Surrogate-model predictions

{"formula": "sphalerite ZnSe", "case": "F_Se-H_i associate", "xc": "ML-estimated HSE06", "remark": "shallow levels aren't counted", "(2+/0) charge transition level above the VBM [eV]": 1.06}